Machine-learning estimates, not calculations

{"compound": "SnO2", "space_group": "P42/mnm", "system": "Pd migration by the interstitial mechanism, rutile, charge +1", "method": "ML-r2SCAN", "migration energy [eV]": 0.32}
{"compound": "diamond cubic Si", "system": "1NN complex of an extra Mn atom between lattice sites with one Li atom in place of a host Si atom", "method": "ML-HSE06", "binding energy for E_F pinned at the conduction band's bottom [eV]": 1.66}
{"compound": "hexagonal La2O3", "system": "F substituting for O paired with a Sr atom occupying a La site", "method": "estimated HSE06", "remark": "shallow levels aren't counted", "0/-2 charge-state transition energy above the VBM [eV]": 5.11}
{"compound": "Ga2O3", "space_group": "C2/m", "system": "W migration by the interstitial mechanism, β-phase, charge 0", "method": "ML-r2SCAN", "long-range migration barrier [eV]": 1.19}
{"compound": "baddeleyite-type HfO2", "system": "complex of a Cu atom at an interstitial site and a Cu_i interstitial", "method": "ML-estimated HSE06", "energy lowering upon pairing, Cu_i(+1) + Cu_i(+1) → Cu_i–Cu_i(+2) [eV]": 0.14}
{"compound": "anatase (TiO2)", "system": "interstitial F atom and Mn occupying one Ti site on neighbouring sites", "method": "ML-HSE06", "binding energy for all-neutral constituents [eV]": 0.41}
{"compound": "hcp Ru", "system": "As(Ru) diffusing via V(Ru)", "method": "estimated r2SCAN", "migration barrier [eV]": 1.95}
{"compound": "GaSb-I", "system": "Al_Ga-H_i complex", "method": "estimated HSE06", "binding energy associated with Al_Ga(0) + H_i(-1) → Al_Ga–H_i(-1) [eV]": 0.2}